Values estimated by a neural network for known or invented materials (not first-principles results):

Sr2Pr3Au4 (space group Immm) was studied in ML-r2SCAN+rVV10 (remark: 4f levels left out), where its predicted band gap E_g equals 0.0 eV.

Within ML-DFT-r2SCAN, YSrGaO4 (space group R3m) is found to have a predicted band gap E_g of 3.6 eV.

Ti16Se5N5 (space group Immm) was studied in ML-DFT-r2SCAN, where its predicted band gap E_g equals 0.0 eV.

Tm4S5 (space group I4/m) was studied in ML-r2SCAN+rVV10 (remark: 4f levels left out), where its predicted band gap E_g equals 0.0 eV.